Machine-learning estimates, not calculations

| Crystal | Functional | Remark | Work of separation [J/m²] |
|---|---|---|---|
| Pnma CoB (001) grown on P6₃/mmc Ho (0001) | ML-r2SCAN+rVV10 | - | 4.1 |
| Fd-3m YPt2(110) on F-43m CdSe(110) | ML-r2SCAN+rVV10 | this method failed a lab check: work of separation | 1.5 |
| C2/m CoGe(001) on R-3m Ge4As2Te7(0001) | ML-r2SCAN+rVV10 | this method failed a lab check: work of separation | 1.5 |
| P6₃/mmc Tc (101̄1) grown on Pm3̄m VIr₃ (111) | ML-r2SCAN+rVV10 | - | 5.5 |
| F-43m BN(100) on Pm-3m SrZrO3(100) | ML-r2SCAN+rVV10 | - | 2.9 |
| Im3̄m Ta (110) grown on Cmcm SnSe (010) | ML-r2SCAN+rVV10 | this method failed a lab check: work of separation | 2.8 |
| Fm3̄m Co₂MnSi (110) grown on P4₂/mnm RuO₂ (100) | ML-r2SCAN+rVV10 | - | 2.6 |
| film of Ce (111) on Zr-terminated SrZrO₃ (010) (orthorhombic perovskite type) | ML-r2SCAN+rVV10 | this method failed a lab check: a work of adhesion's change between two substrates | 1.7 |
| Fd3̄m YPt₂ (110) grown on Pna2₁ MgGeN₂ (010) | ML-r2SCAN+rVV10 | this method failed a lab check: work of separation | 2.1 |
| P6₃/mcm Hf₅Ge₃ (101̄0) grown on Pnnm RuSb₂ (110) | ML-r2SCAN+rVV10 | this method failed a lab check: work of separation | 2.7 |
| Ga(010) on YOF(0001) (rhombohedral oxyfluoride structure) | ML-r2SCAN+rVV10 | this method failed a lab check: a work of adhesion's change between two substrates | 0.3 |
| P6̄2m Pt₂Ge (101̄1) grown on Fm3̄m Pt (111) | ML-r2SCAN+rVV10 | - | 3.2 |
| Cmcm HfGe₂ (001) grown on Pbca ZnAs (100) | ML-r2SCAN+rVV10 | this method failed a lab check: work of separation | 1.1 |
| Cmcm BaPd(010) on F-43m BP(100) | ML-r2SCAN+rVV10 | this method failed a lab check: work of separation | 2.6 |
| Cmc2₁ ZrGeTe₄ (010) grown on Pnma LaGaO₃ (001) | ML-r2SCAN+rVV10 | - | 0.3 |
| P6/mmm YSi₂ (112̄0) grown on P6₃/mmc YSF (0001) | ML-r2SCAN+rVV10 | this method failed a lab check: work of separation | 0.9 |
| P3₁21 Te (101̄0) grown on P3̄1m BaSb₂O₆ (112̄0) | ML-r2SCAN+rVV10 | - | 0.4 |
| Cmcm ZrSi (010) grown on Pnma Ca₃SiO (100) | ML-r2SCAN+rVV10 | this method failed a lab check: work of separation | 1.1 |
| I4/mcm W₅Si₃ (100) grown on I4/mmm SrO₂ (001) | ML-r2SCAN+rVV10 | this method failed a lab check: work of separation | 2.9 |
| P2₁/m TaS₃ (102̄) grown on Pm3̄m VTc (100) | ML-r2SCAN+rVV10 | - | 3.1 |
| Cu(001) on LaGaO3(100) (orthorhombic perovskite structure) | ML-r2SCAN+rVV10 | this method failed a lab check: a work of adhesion's change between two substrates | 1.3 |
| Fm-3m Al(110) on P4mm PbTiO3(210) | ML-r2SCAN+rVV10 | this method failed a lab check: work of separation | 1.5 |
| R-3m RbTmO2(10-14) on P63/mmc WS2(0001) | ML-r2SCAN+rVV10 | - | 0.4 |
| Fm-3m Al(111) on R-3m RbYS2(10-14) | ML-r2SCAN+rVV10 | this method failed a lab check: work of separation | 0.5 |
| P213 PtAl(110) on Fm-3m Rh(111) | ML-r2SCAN+rVV10 | - | 3.8 |
| Pm3̄m ScAl₃ (110) grown on P3₂21 SiO₂ (011̄1) | ML-r2SCAN+rVV10 | this method failed a lab check: work of separation | 2.1 |
| P2/c InTaO₄ (010) grown on Pna2₁ CdP₂ (010) | ML-r2SCAN+rVV10 | - | 0.7 |
| Cmcm YSi (111) grown on I4/mmm HfH₂ (101) | ML-r2SCAN+rVV10 | - | 1.9 |
| Pmmm KAuO2(010) on F-43m CdS(100) | ML-r2SCAN+rVV10 | - | 0.6 |
| P6₃/mmc Sr (101̄0) grown on Fm3̄m Ir (111) | ML-r2SCAN+rVV10 | - | 3 |
| Pm3̄m Sc₃InN (110) grown on Pm3̄n Nb₃Pt (110) | ML-r2SCAN+rVV10 | - | 3.3 |
| Pbcn V₂C (010) grown on R3̄m TlBiTe₂ (0001) | ML-r2SCAN+rVV10 | this method failed a lab check: work of separation | 1.6 |